Hf8CuAu3 in P4/mmm, no. 123 / ML-r²SCAN / bulk modulus 138 GPa
monolayer phosphorene on Re(10-10) / ML-r2SCAN+rVV10 / unrelaxed work of separation 4.82 J/m²
Sr6Ca3Bi3IrRh2 in P-4, no. 81 / ML-r2SCAN+rVV10 / shear modulus 21.5 GPa
CdS/In0.3125Ga0.6875As heterojunction (substrate: InP(110)) / ML-HSE06 with spin–orbit coupling (remark: this method failed a lab check) / hole barrier from the first layer into the second -1.47 eV
amorphous Zr58Li42 oxynitride with 67% N / ML-r²SCAN (remark: a learned potential made the glass) / static dielectric constant 23.2
TiMn4Zn6B3 in Cmce, no. 64 / ML-r²SCAN (remark: without LO-TO splitting) / highest zone-center phonon frequency 717 cm-1
CaMg2Bi2 (10-11) (P-3m1)/HfSiO4 (101) (I4_1/amd) / ML-r2SCAN+rVV10 (remark: this method failed a lab check) / work of separation 1.38 J/m²
a-Zn0.85Hf0.15O1.15 / ML-r2SCAN+rVV10 (remark: a learned potential made the glass) / formation energy -1.98 eV/atom
U2O3F in Cmcm, no. 63 / ML-r2SCAN+U / formation energy -3.63 eV/atom
LaAgSb2 in P4/nmm / ML-r²SCAN / formation energy -0.85 eV/atom
C7H7LiO4 in P2_1/c, no. 14, N_O / ML-HSE (remark: further charges may be stable) / transition level above valence band (+1/0) 0.42 eV
a-Al0.45La0.44Hf0.11O1.56 / ML-r2SCAN+rVV10 (remark: a learned potential made the glass) / density 5.48 g/cm³
TiW2O6 in Pbcn, no. 60 / ML-r2SCAN+U / bulk modulus 225 GPa
1L-ZrS3 supported on VTe2 / ML-r2SCAN+rVV10 / unrelaxed work of separation 0.30 J/m²
(21-30) Ca7B2 surface in P6_3/m, no. 176 / ML-r²SCAN / work function 2.76 eV
(O2)PtF6 in R-3, no. 148 / ML-HSE / estimated band gap 2.69 eV